orthorhombic scandium indium nitride (Sc14In3N16) (Pmm2, orthorhombic) | ML-DFT (r2SCAN) | shear modulus: 116 GPa
amorphous Zn30W28P23In19 oxide | ML-r2SCAN+rVV10 (remark: a learned potential made the glass) | density: 5.28 g/cm³
cubic cesium rubidium cobalt hydride (Cs2RbCoH6) (Fm-3m, cubic), neutral cobalt-site vacancy (V_Co), Co-rich | ML-DFT (r2SCAN) | formation energy: 2.08 eV
Ti2O3 (R-3c), (10-11) surface | ML-RPBE | adsorption energy of H by RPBE: -0.37 eV
cubic YAu2In intermetallic (Fm-3m, cubic) | ML-DFT (r2SCAN) | plasma energy in r2SCAN: 6.51 eV
P63/mcm Nb5N6(10-10) on Fd-3m NdPt2(110), fit 2 | ML-r2SCAN+rVV10 (remark: this method failed a lab check) | work of separation: 3.55 J/m²
amorphous BaO-Al2O3-SiO2-Ta2O5 (molar ratio 40.8:17.8:27.6:13.8) | an ML model of a learned potential | density: 4.67 g/cm³
monoclinic magnesium mercury zinc sulfide (Mg18Hg17ZnS36) (C2, monoclinic), (001) surface plane, from the bulk band edges | ML-r2SCAN+rVV10 | ionization potential: 6.30 eV